ML-DFT-r2SCAN gives Cu2Pd3In (P-3m1) an E$_f$ of -0.3 eV per atom.
ML-DFT-r2SCAN predicts that monoclinic ScMnO$_4$ (scandium manganese oxide) (P2$_1$/c, monoclinic) has an effective mass of electrons of 2.1 m_0.
ML-DFT-r2SCAN predicts that tetragonal Sr$_2$NiPt$_3$Sb$_4$ (strontium nickel platinum antimonide) (P$\bar{4}$m2, tetragonal) has an estimated electronic band gap of 0.0 eV.
ML-DFT-HSE06 predicts that Se-site F in hexagonal GaSe (gallium selenide) (P6$_3$/mmc, hexagonal) (remark: further charges may be stable) has an ε(1+/0) − E$_v$ of 0.8 eV.